| Crystal | Symmetry | Case | Theory | Remark | Result |
|---|---|---|---|---|---|
| AlGaAs2 (001) contacted by LaCu2 | - | - | ML-DFT (r2SCAN) | - | interfacial energy σ -1.14 J m⁻² |
| Li in Ru at 800 K | - | - | ML-DFT (r2SCAN) | - | grain boundary segregation free energy -0.50 eV |
| Ge/Zn0.6875Cd0.3125S0.8125Se0.1875 heterojunction on a (110) AlP substrate | - | - | ML-HSE06 + spin-orbit coupling | this method failed a lab check | hole barrier from Ge into Zn0.6875Cd0.3125S0.8125Se0.1875 2.06 eV |
| Ca2BiMnO6 | P2_1/c, no. 14 | - | ML-DFT (r2SCAN) | - | bulk modulus K 141 GPa |
| monolayer BiOCl contacted by VTe2 | - | - | ML-r2SCAN+rVV10 with HSE06 band edges | this method failed a lab check | n-type Schottky barrier 0.18 eV |
| NaCd2GaS4 | I-42m, no. 121 | V(Na) | ML-r2SCAN with HSE06 band edges | further charges may be stable | trap level Et − Ev (0/−) 0.60 eV |
| amorphous Sc38Si31Al31 oxide | - | - | an ML model of a learned potential | - | mass density (ρ) 3.00 g cm⁻³ |
| S0.62Si0.29Ge0.09 glass | - | - | an ML model of a learned potential | - | mass density (ρ) 1.87 g cm⁻³ |
| Ta21W3O8 (2 1 4) | P4/mmm, no. 123 | - | ML-DFT (r2SCAN) | - | surface energy γ 2.46 J m⁻² |
| La6NiPd2S3 (01-18) | R-3m, no. 166 | - | ML-r2SCAN+rVV10 | - | workfunction 2.76 eV |
| trigonal MgBe2N2 (10-11)/cubic CoCr2O4 (100) stack | - | - | ML-r2SCAN+rVV10 with HSE06 band edges | - | hole barrier from MgBe2N2 into CoCr2O4 1.08 eV |
| In0.3125Ga0.6875As0.75Sb0.25/In0.3125Ga0.6875P heterojunction on a (110) GaSb substrate | - | - | ML-HSE06 + spin-orbit coupling | this method failed a lab check | electron barrier from In0.3125Ga0.6875As0.75Sb0.25 into In0.3125Ga0.6875P 0.18 eV |
| cubic NbRuSb (100)/SiO2 (001) [P4_12_12] stack | - | - | ML-r2SCAN+rVV10 with HSE06 band edges | - | hole barrier from NbRuSb into SiO2 3.84 eV |
| Mo3Zr gate electrode on a-ZrO2, with 4.5 O/nm² at the interface | - | - | ML-DFT (r2SCAN) | a learned potential made the glass | unrelaxed work of separation 3.61 J m⁻² |
| BaMg3(CO3)4 | R32, no. 155 | H(i), in the growth that favours it most | ML-r2SCAN with HSE06 band edges | further charges may be stable | energy of defect formation with the Fermi level at the gap centre 1.78 eV |
| Y2Rh3AgCd2 (1 1 2) | P-4m2, no. 115 | - | ML-r2SCAN+rVV10 | - | workfunction 3.93 eV |
| I41/amd TaBO4(100) on Pc Ag2ZnSiS4(010) | - | - | ML-r2SCAN+rVV10 | this method failed a lab check | interfacial work of separation 0.59 J m⁻² |
| zircon-type ZrSiO4 (110) with a hexagonal Nb3S4 (10-10) overlayer | - | - | ML-r2SCAN+rVV10 | this method failed a lab check | interfacial work of separation 0.94 J m⁻² |
| Pd5Te6 (0 2 1) | C2/m, no. 12 | - | ML-r2SCAN+rVV10 | - | surface energy γ 0.52 J m⁻² |
| In0.375Ga0.625As0.3125P0.6875/AlP heterojunction on a (001) Al0.75Ga0.25P substrate | - | - | ML-HSE06 + spin-orbit coupling | this method failed a lab check | electron barrier from In0.375Ga0.625As0.3125P0.6875 into AlP -0.43 eV |
| Cs3DyThH2S8 | P-1, no. 2 | at 300 K | ML-r2SCAN+rVV10 | - | isotope-pure lattice thermal conductivity (LTC) 0.84 W/(m·K) |
| LaReZnGe2 (1 0 2) | I-4m2, no. 119 | - | ML-DFT (r2SCAN) | - | surface energy γ 1.02 J m⁻² |
| LiBWO5 (1 0 0) | P-1, no. 2 | - | ML-DFT (r2SCAN) | - | VBM depth below vacuum 7.52 eV |
| Sr2MgWO6 | I4/m, no. 87 | Sc(Mg) | ML-r2SCAN with HSE06 band edges | further charges may be stable | trap level Et − Ev (+/0) 3.96 eV |
| GaSb (100) contacted by NiAs2 | - | - | ML-DFT (r2SCAN) | - | interfacial energy σ 0.83 J m⁻² |
| LiSrAl2N3 (10-12) | P6_3/mmc, no. 194 | from the bulk band edges | ML-DFT (r2SCAN) | - | VBM depth below vacuum 3.01 eV |
| Mg0.55Al0.38Si0.07O1.26 glass | - | - | an ML model of a learned potential | - | mass density (ρ) 2.86 g cm⁻³ |
| Mg2Ti3NiMoO11 | Pbcn, no. 60 | - | ML-r2SCAN+U | - | formation enthalpy -2.81 eV per atom |
| amorphous SiO2/HfO2 with a dipole layer of Ti oxide (10.9×10¹⁴ cations/cm²) | - | - | ML-DFT (r2SCAN) | a learned potential made the glass; this method failed a lab check; the HfO2 is largely crystalline | change in threshold voltage -0.090 V |
| MnPt5Zn6 (1 3 1) | Cmmm, no. 65 | - | ML-DFT (r2SCAN) | - | surface energy γ 1.45 J m⁻² |
| Fe0.84Zr0.08B0.04Co0.04 glass | - | - | ML-DFT (r2SCAN) | a learned potential made the glass | per-atom formation energy 0.08 eV per atom |
| Se0.35Bi0.29Te0.22S0.14 glass | - | - | ML-r2SCAN+rVV10 | a learned potential made the glass | elastic modulus (E) 21.6 GPa |